ML-r²SCAN+rVV10 predicts that CuTbSb₂S₅ (Cmc2₁) (remark: 4f levels left out) has a predicted min. direct gap of 0.98 eV. ML-DFT-HSE06 predicts that C₆H₆ClBr₃O₂ (Pc) has a predicted min. direct gap of 5.02 eV. ML-DFT-r2SCAN predicts that La₃Zn₂Sb₃O₁₄ (R3̄m) has a predicted min. direct gap of 2.90 eV. ML-DFT-r2SCAN gives YSO₄Cl (C2/m) a predicted min. direct gap of 5.14 eV.